## I4/mcm Mo5Si3 (110)/Ia-3 In2O3 (100)
ML-r2SCAN+rVV10 with HSE06 band edges results
remark: this method failed a lab check
n-type barrier height: -0.40 eV

## Fm-3m ThP (100)/Cmc21 SrBi2Ta2O9 (100)
ML-r2SCAN+rVV10 with HSE06 band edges results
remark: this method failed a lab check
n-type barrier height: 0.55 eV

## P63/mmc Re(0001) on I41/a BaMoO4(001)
ML-r2SCAN+rVV10 with HSE06 band edges results
remark: this method failed a lab check
n-type barrier height: 1.01 eV

## Pbcn W2C (010)/P-1 HfZrO4 (101) [baddeleyite (-101)]
ML-r2SCAN+rVV10 with HSE06 band edges results
remark: this method failed a lab check
n-type barrier height: 1.34 eV

## P6/mmm VB2 (10-11)/P63/mmc YCuO2 (11-20)
ML-r2SCAN+rVV10 with HSE06 band edges results
remark: this method failed a lab check
n-type barrier height: 2.00 eV

## I41/amd YSi2 (001)/Fddd Ag2SO4 (011)
ML-r2SCAN+rVV10 with HSE06 band edges results
remark: this method failed a lab check
n-type barrier height: 1.03 eV

## Pm-3m Ti3InN(100) on I-42d CaGeN2(110)
ML-r2SCAN+rVV10 with HSE06 band edges results
remark: this method failed a lab check
n-type barrier height: 1.69 eV

## P63/mmc Ti3Al(0001) on P6/mmm Li3N(11-20)
ML-r2SCAN+rVV10 with HSE06 band edges results
remark: this method failed a lab check
n-type barrier height: 0.15 eV

## Pm-3m ScAl3 (110)/R3c BiFeO3 (11-20)
ML-r2SCAN+rVV10 with HSE06 band edges results
remark: this method failed a lab check
n-type barrier height: 0.93 eV

## Pm-3m SrMg (110)/P3121 GeO2 (10-11)
ML-r2SCAN+rVV10 with HSE06 band edges results
remark: this method failed a lab check
n-type barrier height: 0.08 eV

## R3m NiS (02-21)/P212121 GeF2 (101)
ML-r2SCAN+rVV10 with HSE06 band edges results
remark: this method failed a lab check
n-type barrier height: 2.92 eV

## Pm-3m Ti3AlC(110) on F-43m InP(110)
ML-r2SCAN+rVV10 with HSE06 band edges results
remark: this method failed a lab check
n-type barrier height: 0.47 eV